Neural-network predictions for possibly hypothetical materials (not first-principles results)

When I4_122 CdAs2(110) with a F-43m BAs(110) overlayer is calculated with ML-r2SCAN+rVV10 (remark: this method failed a lab check), the work of separation is 0.8 J/m².